Learned estimates of DFT results for possibly hypothetical materials (not calculations).

ML-RPBE predicts that the Sr2GeAs (010) surface (space group Cmcm) has an adsorption energy of H by RPBE of -0.1 eV. ML-r2SCAN, averaged at 300 K, over all directions predicts that MgSc4O9 (space group P2/c) has a mean hole mass of 4 mₑ. ML-HSE06 predicts that a Pb_{Bi} center in BiSbO4 (space group C2/c) (remark: further charges may be stable) has a transition level above valence band (+1/0) of 0.8 eV. ML-r2SCAN predicts that Y4GeSe3 (space group P2_1/m) has an estimated band gap of 0.0 eV. ML-HSE06 gives La2H4Se (space group R-3m) an estimated band gap of 2.9 eV. ML-r2SCAN+rVV10 predicts that CsLi2PuBr6 (space group R3) has a formation energy of -1.9 eV/atom. ML-r2SCAN gives amorphous Al46Ni24P21Hf9 (remark: a learned potential made the glass) a formation energy of -0.5 eV/atom. ML-HSE06 + SOC gives the GaAs/AlGaN (25% Al) heterojunction on a (110) Ge substrate (remark: this method failed a lab check) an electron barrier from the first layer into the second of 0.3 eV. ML-HSE06 + SOC predicts that the InGaN (31.25% In)/In0.3125Al0.625Ga0.0625N heterojunction on a (10−10) GaN substrate (remark: this method failed a lab check) has a hole barrier from the first layer into the second of 0.3 eV. ML-r2SCAN+rVV10 predicts that Pa3TlSeO10 (space group P-3m1) has an estimated band gap of 1.7 eV. ML-r2SCAN predicts that Y2AgZn16 (space group R3m) has a formation energy of -0.3 eV/atom. ML-r2SCAN predicts that the Mg3RuO6 (12-32) surface (space group R-3) has an adsorption energy of CO by r2SCAN of -1.0 eV. ML-r2SCAN+rVV10 with HSE06 band edges gives the hexagonal WSe2(0001)/cubic ZrCoBi(100) interface, lattice match 2 a valence offset (film less substrate) of -0.4 eV. ML-r2SCAN with hybrid band edges predicts that the amorphous Ti0.9Ge0.1O1.22N0.52/GaN interface (remark: a learned potential made the glass; this method failed a lab check) has an electron barrier of 0.2 eV. ML-PBEsol predicts that the (151) surface of Tb11Pd4In9 (space group Cmmm) has a surface energy of 1.2 J/m2. ML-r2SCAN predicts that a neutral Zn vacancy in SrZn7O8 (space group P3m1) (Zn-rich) has a formation energy of 5.5 eV. ML-r2SCAN predicts that ScTa5C4 (space group C2/m) (remark: without LO-TO splitting) has a highest zone-center phonon frequency of 694 cm-1. ML-r2SCAN+rVV10 with HSE06 band edges predicts that a H_{i} center in MgTe (space group P6_3/mmc) (remark: further charges may be stable) has a transition level above valence band (+1/0) of 1.1 eV. ML-r2SCAN+rVV10 gives Rb2USnTe4 (space group P2/m) a hole mass of 1.1 m_e. ML-r2SCAN, quasi-harmonic to first order predicts that Hf2VN4 (space group P-1) has a mean linear thermal expansion at 300 K by r2SCAN of 7 10⁻⁶/K. ML-r2SCAN with HSE06 band edges predicts that Br on N's site in BaSi6N8 (space group Imm2) (remark: further charges may be stable) has a transition level above valence band (0/-1) of 3.9 eV. ML-r2SCAN gives Sr2MgSn2 (space group C2/m) a plasma frequency of 0.9 eV. ML-r2SCAN predicts that Cd4In4Fe2O13 (space group P-1) has a hole mass of 5 m_e. ML-r2SCAN predicts that amorphous Al39Fe37W24 oxide (remark: a learned potential made the glass) has a static dielectric constant of 11.